{"compound": "Ni9Ru2Si", "space_group": "P4/mmm", "method": "ML-r2SCAN", "free-carrier plasma frequency [eV]": 3.95}
{"compound": "La6Si3NiPd5Rh2", "space_group": "Amm2", "method": "ML-r2SCAN", "free-carrier plasma frequency [eV]": 2.49}
{"compound": "HoNi2Al2C", "space_group": "I4/mmm", "method": "ML-r2SCAN", "free-carrier plasma frequency [eV]": 4.36}
{"compound": "Sc3In3Si2Te4", "space_group": "C2/m", "method": "ML-r2SCAN+rVV10", "free-carrier plasma frequency [eV]": 2.66}
{"compound": "BaIrGe2", "space_group": "Cmcm", "method": "ML-r2SCAN", "free-carrier plasma frequency [eV]": 3.98}
{"compound": "Pd3Ag8", "space_group": "C2/m", "method": "ML-r2SCAN", "free-carrier plasma frequency [eV]": 6.57}
{"compound": "Y2Co2Te", "space_group": "P63/mmc", "method": "ML-r2SCAN", "free-carrier plasma frequency [eV]": 2.26}
{"compound": "Ba2Sr4Ga2SN", "space_group": "P3", "method": "ML-r2SCAN+rVV10", "free-carrier plasma frequency [eV]": 1.58}
{"compound": "Co5Al", "space_group": "Pmma", "method": "ML-r2SCAN", "free-carrier plasma frequency [eV]": 5.22}
{"compound": "La12Mg2AgGe9Pd3Pt12", "space_group": "P4/mmm", "method": "ML-r2SCAN", "free-carrier plasma frequency [eV]": 2.75}
{"compound": "Nd3Cu4Ge4", "space_group": "Immm", "method": "ML-r2SCAN", "free-carrier plasma frequency [eV]": 3.15}
{"compound": "VPtZr2", "space_group": "Pm", "method": "ML-r2SCAN", "free-carrier plasma frequency [eV]": 2.34}